Output of a DFT surrogate for materials that may not exist (not first-principles results).

ML-r2SCAN meta-GGA gives Bi1 Pd3 Sc4 Se8 Sn4 [R3] a maximum plasma frequency of 2.10 eV. ML-PBEsol+U predicts that Sr3Mn2O8 [R-3m] has a birefringence Δn of 0.020.